| Compound | Space group | Theory | K0 [GPa] |
|---|---|---|---|
| TiNbCAs | #186 | ML-r²SCAN | 201 |